Estimates, from a fitted model

ML-estimated fundamental gap [eV]:
PtSn2N4 1.31
BaVAsO6 2.86
In2B(AsO4)3 4.25
Zn0.77Cd0.23S 3.20
SrCdS2O6 [P21/c] 4.90
NaCuSn0.5Pt0.5Se3 1.03
RbAg0.85Cu0.15ZrS3 1.61
Cu1.8525Ag0.0975Cd1.1Sn0.96Se4 0.96
N0.985B0.015 7.43
Cr2BaTe4 0.42
Tm2HfS5 1.43
Rb2.5Sm2Cu1.5Se5 1.73
Eu0.1Sr0.9Cu2GeS4 2.41
Y4.5Sc10.5C8N25 3.26
Li3V5Cu6O20 2.02
Na2GeB4O9 4.91
K2Mg3Bi6Te2Se11 0.74
Si0.99Sn0.01 1.06
Na2NdNO5 4.00
ZnCd9Te6H3Cl5 2.16
Mg2Ge0.1Si0.9 [Fm-3m, #225] 0.80
LiInI2Br2O12 4.35
ScP2N4 3.82
Au1.4Cu1.6GeS4 1.34
K2BaAs2S6 2.59
TlSnI3 (thallium tin triiodide) 1.93
AlGaSb2 1.20
TeAsIO3 2.66
Ca2MgMoO6 2.75
PtRh2O4 1.37
Yb4Zn3O9 4.01
In0.11Ga0.89N 2.89